Properties predicted by machine learning.

[ML-r²SCAN+rVV10] Sn0.65Hf0.3Ge0.05O2 glass (remark: a learned potential made the glass): gravimetric density = 7.30 g/cm^3
[ML-r²SCAN] Mg8Zn4FeIr [R-3m]: estimated band gap E_g = 0.00 eV
[ML-PBEsol + SOC] orthorhombic In14Ag2Hg16SeS7 [Amm2]: resistivity ρ at 300 K = 74 micro-ohm cm
[ML-HSE06] monoclinic LiBa4Sr3Bi3Te3 [P2_1/m]: estimated band gap E_g = 1.24 eV
[ML-r²SCAN with HSE06 band edges] MgIr2 on N-terminated diamond(001) (remark: this method failed a lab check): Φ_Bn = 3.34 eV
[ML-HSE06 + SOC] In0.125Al0.875As0.5625P0.4375/GaAs heterojunction on a (001) In0.232Ga0.768As substrate (remark: this method failed a lab check): CBM of GaAs relative to In0.125Al0.875As0.5625P0.4375 = -0.12 eV
[ML-HSE06 + SOC] InP0.125As0.875/Ga0.3125Al0.6875Sb heterojunction on a (001) GaSb substrate (remark: this method failed a lab check): VBM of InAs0.875P0.125 relative to Al0.6875Ga0.3125Sb = -0.35 eV
[ML-r²SCAN] tetragonal Ga2TaO6 [P4_2/mnm], neutral O monovacancy, O-rich growth conditions: formation energy E_f = -0.28 eV
[ML-r²SCAN+rVV10] V3Sb(100) on hexagonal CdS(10-10) (remark: this method failed a lab check): separation work = 1.94 J m-2
[ML-r²SCAN+rVV10 with HSE06 band edges] single-layer SnSe/HfTe2 (remark: this method failed a lab check): Φ_Bn = 1.44 eV
[ML-r²SCAN+rVV10] triclinic Sn2Ge3Te5 [P1]: CBM effective mass = 0.234 m0
[ML-HSE06] KBaYSi2O7 [P21/c], P on Si's site (remark: further charges may be stable): (+/0) level relative to the valence band maximum = 5.45 eV
[ML-r²SCAN] ReZn3 [P63/mmc], Zn and Re on each other's sites, charge: 0: defect formation energy E_form of a closely spaced antisite pair = 1.17 eV
[ML-r²SCAN] Y3IrO6 [R-3]: κ_L (avg., isotopically pure, 300 K, r2SCAN-BTE) = 8.8 W m⁻¹ K⁻¹
[ML-r²SCAN] rhombohedral LuScO3 (lutetium scandate) [R-3], at a temperature of 300 K: lattice thermal conductivity κ_pure of isotopically pure material = 10.5 W m⁻¹ K⁻¹
[ML-r²SCAN+rVV10 with HSE06 band edges] P63/mmc WS2(0001) on P63/mmc MnSe2(0001): VBM of WS2 relative to MnSe2 = -0.03 eV
[ML-HSE06] orthorhombic Fr2CoF5 [Pmmm]: estimated band gap E_g = 3.95 eV
[ML-r²SCAN] triclinic RbTmS2 [P1]: static k value = 11.5
[ML-r²SCAN+rVV10] monolayer PtS2 on Fe(110): rigid work of separation = 2.03 J m-2
[ML-r²SCAN] Ba3Ca2La6Rh3 [P2/c]: bulk modulus = 19.0 GPa
[ML-r²SCAN] Ti16Sb2As2Se9S9 [C2/m], (20-1) surface: electron work function = 4.36 eV
[ML-G0W0 with spin-orbit coupling] orthorhombic Zn3Lu2O6 [Cccm]: estimated band gap E_g = 4.14 eV
[ML-r²SCAN+U] rhombohedral Lu2CuFeO6 [R-3] (remark: without LO-TO splitting): highest Γ-point phonon frequency = 605 cm-1
[ML-r²SCAN+rVV10] GeSb2Te4(0001) on AgCuS(110), coincidence cell 2 (remark: this method failed a lab check): separation work = 0.50 J m-2
[ML-r²SCAN+rVV10 with HSE06 band edges] Zn2V2O7(021)/BaSnO3(110) interface: VBM of Zn2V2O7 relative to BaSnO3 = -0.07 eV
[ML-r²SCAN with HSE06 band edges] InAlP2(001)–CoSn2 interface (remark: this method failed a lab check): Φ_Bn = 1.19 eV
[ML-r²SCAN with HSE06 band edges] hexagonal BaZn(BO3)F [P-6], N-on-O substitution, growth conditions giving the lowest defect formation energy (remark: further charges may be stable): defect formation energy with E_F halfway between the VBM and CBM = 2.60 eV
[ML-r²SCAN] monoclinic K2Cu3Zn(PO4)3F [P2_1/m] (remark: without LO-TO splitting): highest Γ-point phonon frequency = 1186 cm-1
[ML-r²SCAN+rVV10] monolayer WSSe (S side down) on Ti2CCl2: rigid work of separation = 0.29 J m-2
[ML-r²SCAN] tetragonal Ca3Ag2Al [P4/mmm]: bulk modulus = 39.7 GPa
[ML-HSE06] orthorhombic SrSnO3 (strontium stannate) [Cmm2], (100) facet, from the bulk band edges: E_vac − E_VBM = 7.25 eV
[ML-r²SCAN] Mo0.73Nb0.27 glass (remark: a learned potential made the glass; the modulus is about 15% above a fully relaxed glass's): E-modulus = 149 GPa